Machine-learning estimates, not calculations

ML-estimated r²SCAN+rVV10 gives orthorhombic ZrGe₂(021) grown on hexagonal Nb₃S₄(10-10) a work of separation (WoS) of 1.7 J/m².
ML-estimated r²SCAN+rVV10 gives P-3m1 SiTe2(10-10) on F-43m ZnS(111)A (remark: this method failed a lab check: work of separation) a work of separation (WoS) of 0.81 J/m².
ML-estimated r²SCAN+rVV10 gives antiperovskite Sr₃BiN(110) grown on rhombohedral RbPrSe₂(10-14) a work of separation (WoS) of 0.68 J/m².
ML-estimated r²SCAN+rVV10 gives C2/m Pt3Si(10-1) on P21/m ZrSe3(001) (remark: this method failed a lab check: work of separation) a work of separation (WoS) of 0.91 J/m².
ML-estimated r²SCAN+rVV10 predicts that tetragonal FeNi(001) grown on tetragonal SmSF(001) (remark: this method failed a lab check: work of separation) has a work of separation (WoS) of 2.04 J/m².
ML-estimated r²SCAN+rVV10 predicts that P4/mmm NbIr(101) on R-3c Ga2O3(0001) (remark: this method failed a lab check: work of separation) has a work of separation (WoS) of 2.51 J/m².
ML-estimated r²SCAN+rVV10 gives orthorhombic NiGe(001) grown on cubic Fe₄N(100) a work of separation (WoS) of 3.39 J/m².
ML-estimated r²SCAN+rVV10 predicts that cubic TaN(100) grown on α-Ta(100) has a work of separation (WoS) of 2.96 J/m².
ML-estimated r²SCAN+rVV10 gives face-centered cubic Ni(110) grown on orthorhombic Ag₅SbS₄(110) (remark: this method failed a lab check: work of separation) a work of separation (WoS) of 2.46 J/m².
ML-estimated r²SCAN+rVV10 gives monoclinic Ni₅Ge₃(100) grown on tetragonal YPO₄(100) (remark: this method failed a lab check: work of separation) a work of separation (WoS) of 0.88 J/m².
ML-estimated r²SCAN+rVV10 gives Pm-3m SrMg(111) on R-3m Bi2Te3(0001) (remark: this method failed a lab check: work of separation) a work of separation (WoS) of 1.65 J/m².
ML-estimated r²SCAN+rVV10 predicts that body-centered tetragonal In(110) grown on cubic V₃Ge(110) has a work of separation (WoS) of 2.95 J/m².
ML-estimated r²SCAN+rVV10 predicts that marcasite-type CuSe₂(101) grown on orthorhombic YGe₃(010) has a work of separation (WoS) of 2.56 J/m².
ML-estimated r²SCAN+rVV10 predicts that Fm-3m Al(100) on P63/mmc CuS(0001) has a work of separation (WoS) of 1.58 J/m².
ML-estimated r²SCAN+rVV10 gives α-Al(100) grown on orthorhombic Zr₃AlN(010) a work of separation (WoS) of 3.46 J/m².
ML-estimated r²SCAN+rVV10 gives Pnma PtGe(011) on Fm-3m Co2FeAl(111) a work of separation (WoS) of 3.3 J/m².
ML-estimated r²SCAN+rVV10 predicts that hexagonal InGaO₃(11-20) grown on sulvanite-type Cu₃TaTe₄(100) has a work of separation (WoS) of 0.81 J/m².
ML-estimated r²SCAN+rVV10 predicts that rock-salt MgO(100) grown on trigonal Ag₂BaS₂(0001) has a work of separation (WoS) of 0.61 J/m².
ML-estimated r²SCAN+rVV10 gives Sc(0001) on TaN-ended Ta2N(−12−11) (ε-Fe2N structure) (remark: this method has passed no lab check, and failed one on pairs that react) an interfacial cleavage energy of 3.72 J/m².
ML-estimated r²SCAN+rVV10 gives rhombohedral CaPdF₆(01-12) grown on rhombohedral SrCN₂(01-12) a work of separation (WoS) of 0.81 J/m².
ML-estimated r²SCAN+rVV10 predicts that Cr(110) in contact with Mn5Si3-type Ti₅Si₃(10−10) (remark: this method has passed no lab check, and failed one on pairs that react) has an interfacial cleavage energy of 4.51 J/m².
ML-estimated r²SCAN+rVV10 predicts that α-MoB(001) grown on tetragonal Nb₄N₅(001) has a work of separation (WoS) of 3.65 J/m².
ML-estimated r²SCAN+rVV10 gives orthorhombic Cu₂GeTe₃(010) grown on hexagonal LiPd(10-10) a work of separation (WoS) of 1.52 J/m².
ML-estimated r²SCAN+rVV10 predicts that cubic Laves phase ZrW₂(111) grown on hexagonal TaSi₂(0001) has a work of separation (WoS) of 5.39 J/m².